Rough figures, taken from calculations and perturbed at random.

System: In0.4375Al0.4375Ga0.125P/GaAs, pseudomorphic on AlP0.75Sb0.25(110); functional: approximate HSE06+SOC; valence-band edge of In0.4375Al0.4375Ga0.125P above that of GaAs: -0.6 eV.
Note that the approximate HSE06+SOC valence-band edge of AlSb above that of Al0.5Ga0.5Sb for AlSb/Ga0.5Al0.5Sb, pseudomorphic on Al0.5Ga0.5Sb(001) is -0.1 eV.
Applied to the Ni(111)/CuAlO2(01−12) interface (remark: this method failed a lab check: a work of adhesion's change between two substrates), approximate r2SCAN+rVV10 gives the work of interfacial separation per unit area as about 1.30 J m-2.
We report the approximate r2SCAN+rVV10 with HSE06 band edges valence-band edge of AlSb above that of BaO2 for an AlSb(100)/BaO2(001) stack as about 1.42 eV.
The highest TS energy among impurity hops that approximate HSE06 assigns to N migration by the vacancy mechanism in In2O3 (Ia-3, bixbyite, on O's site, paired with a vacancy of O, charge +1) is 1.65 eV.
This section concerns a Σ5(310) grain boundary in Co with C in hole 1, whose GB segregation energy E_seg per defect in approximate r²SCAN is about -0.9 eV.
Method: approximate HSE06+SOC; property: valence-band edge of Al0.625Ga0.375N above that of AlN; structure: Ga0.375Al0.625N/AlN, pseudomorphic on Al0.625Ga0.375N(0001) (remark: this method failed a lab check: barrier for holes); value: about 0.11 eV.
Next is the ZnTe(001)/YGe interface (remark: this method failed its lab check), where approximate r2SCAN with HSE06 band edges puts the Schottky barrier to the conduction band at about 0.88 eV.
For a system consisting of Sr on La's site next to a vacancy of La in rhombohedral LaAlO3 (R-3c), the approximate r²SCAN minimum energy found with respect to the nearest pair for charge -4 and defect–defect distance 5.37 Å is 0.0 eV.
If approximate r²SCAN is used for Ni-doped Ta at 700 K, the resulting segregation energy at the most favorable site is about -1.4 eV.
Q: What is the approximate r²SCAN diffusion activation energy for vacancy-assisted diffusion of substitutional Cr on Rh sites in Rh? A: about 4.01 eV.
For a 2-fold supercell of the copper Σ3(112) grain boundary containing an open-site vacancy, the GB segregation energy E_seg per defect at the approximate r²SCAN level of theory is about 0.1 eV.
In the approximate HSE06 description of a complex of N at a substitutional site and interstitial H in diamond (C), the binding energy (> 0 is attractive) for neutral defects is about 4.35 eV.
For N on O's site next to a vacancy of O in rhombohedral LaAlO3 (R-3c) (remark: N_O–v_O(+6) may not be converged; N_O–v_O(+5) may not be converged), the approximate HSE06 charge-state transition level (6+/5+) under the CBM is 5.0 eV.
The short answer is that the approximate r²SCAN grain boundary segregation free energy for Zr-doped Pt at 850 K is -0.24 eV.
Within the approximate HSE06 approximation, the charge-state transition level (+/0) under the CBM for a complex of a La-for-Hf substitution and a P-for-Si substitution in hafnon (HfSiO4) takes the value about 7.46 eV.
